Surrogate-model predictions for possibly hypothetical materials.

Task: estimate the ML-HSE06 + spin-orbit coupling result for the interface of AlAs₀.₀₆₂₅P₀.₉₃₇₅ with Al₀.₉₃₇₅Ga₀.₀₆₂₅As₀.₇₅P₀.₂₅ on GaP(001) (remark: this method failed a lab check).
Answer: electron barrier from the first layer into the second 0.11 eV